Estimates for ideal, clean interfaces

formula; functional; ideal work of separation [J/m²]
boron arsenide (111)A [F-43m]/BaMg2P2(0001) [P-3m1]; ML-estimated r2SCAN+rVV10; 1.11